Within ML-r2SCAN+rVV10 with HSE06 band edges, an InSe (0001) [P-6m2]/GeO2 (100) [I-42d] heterostructure is found to have a valence-band edge of InSe above that of GeO2 of 3.50 eV.